Calculated results with some random noise added

Within approximate HSE06, a F_O substitution paired with Sn on the Hf site in monoclinic HfO2 is found to have a charge-neutral pair binding energy of 1.28 eV.